Machine-learning estimates, not calculations

Compound & System & Theory & Result \\
\hline
HfSiO4 & +1 state of mobile interstitial N, zircon-type & surrogate r2SCAN & hopping barrier for long-range diffusion 1.62 eV \\
zinc-blende ZnTe & Mn_i in charge state +2 & ML-predicted r2SCAN & energy barrier for diffusion (excluding formation) 0.62 eV \\